Sr₄₉Y₇Pd₈ (space group R-3m, no. 166)
functional: ML-r²SCAN
E_coh per atom: 2.48 eV per atom